{"compound": "YAuS2", "space_group": "C2/c", "method": "ML-r2SCAN+rVV10", "heat of formation [eV per atom]": -1.5}
{"compound": "Mo3W3K4O20", "space_group": "No. 4", "method": "ML-r2SCAN+U", "heat of formation [eV per atom]": -2.2}